Estimates, from a fitted model

# ML-estimated electronic permittivity; ML-estimated band gap energy [eV]; ML-estimated bulk modulus B [GPa]; ML-estimated formation enthalpy [eV/atom]; ML-estimated Debye temperature [kelvins]
cobalt(III) sulfide (Co2S3) | 13.9, 0.52, 104, -0.53, 450
As3Fe | 25.1, 0.23, 116, -0.21, 410
Rb3Hg2Br7 | 3.19, 3.2, 14.1, -1.30, 110
Al0.9Ga0.1N | 4.23, 5.7, 206, -1.55, 890
Fe3I10RbTl3 | 4.86, 2.1, 14.4, -0.64, 110
K0.95Li0.05PO3 | 2.22, 7.4, 31.3, -2.57, 360
Nd0.9Eu0.1GaO3 | 4.22, 4.4, 183, -3.07, 500
PdBr | 7.5, 1.3, 32.1, -0.36, 160
Al0.23Mg0.015In0.005Ga0.75N | 4.80, 3.8, 198, -0.94, 660
Cd2.85Zn0.15P2 | 12.9, 0.76, 65, -0.22, 230
HfNCl0.8Br0.2 | 4.97, 3.0, 50, -2.04, 250
LaTaPb2O6 | 5.6, 3.2, 97, -2.53, 280
Al2Ba2Te5 | 6.2, 2.1, 27.7, -1.27, 170
Zn0.89Fe0.11Se | 6.3, 2.5, 61, -0.80, 260
Ba3Mn2Se5 | 5.6, 2.2, 40.7, -1.78, 200
SrCa3Si2 | 12.5, 1.3, 39.3, -0.54, 330
EuIn4S4Se3 | 6.6, 1.7, 41.6, -1.01, 210
Nd4Ni3PbSO14 | 4.13, 2.6, 136, -2.47, 390
CaP6 | 9.1, 1.5, 40.9, -0.40, 360
BaI5Rb3 | 2.98, 5.3, 12.2, -1.83, 110
ClNi | 5.0, 1.7, 32.4, -0.67, 230
CoO3Zr | 4.48, 2.9, 172, -2.74, 520
CdCu2S3SeSn | 7.8, 1.3, 64, -0.50, 250
Al2N6Zr3 | 7.3, 2.6, 197, -1.68, 650